Predictions of a model fitted to DFT for known or invented materials.

Calculations on monoclinic Ag2GaNdCO6 (space group P21/c) with ML-r2SCAN (remark: 4f levels left out) yield an estimated VBM–CBM gap of 1.68 eV.
With ML-r2SCAN, we obtain for tetragonal Ta3Si4PdRu6 (space group P-4m2) a rigidity modulus of 100 GPa.
Calculations on the InGaAs (In fraction 0.8125)/aluminum arsenide heterojunction grown on InAs(001) with ML-HSE06 + SOC (remark: this method failed a lab check) yield a valence band step from AlAs to In0.8125Ga0.1875As of 0.24 eV.
Calculations on monoclinic Pd2Ba6C (space group P21/c) with ML-r2SCAN yield a heat of formation of -0.24 eV/atom.
Calculations on cubic aluminum phosphide (100)/tetragonal lanthanum copper oxyselenide (100) with ML-r²SCAN+rVV10 (remark: this method failed a lab check) yield a work of separation of 1.41 J m-2.
Calculations on NaRhS2 (space group R-3m) (at 300 K) with ML-r2SCAN yield a phonon thermal conductivity of the isotopically pure crystal of 10.6 W/m·K.
Calculations on a titanium silicon carbide/H-terminated diamond(001) Schottky junction with ML-r²SCAN with HSE06 band edges (remark: this method failed a lab check) yield an electron injection barrier of 4.91 eV.
With ML-r²SCAN+U, we obtain for monoclinic TaTi6FeO16 (space group P21) a B0 of 216 GPa.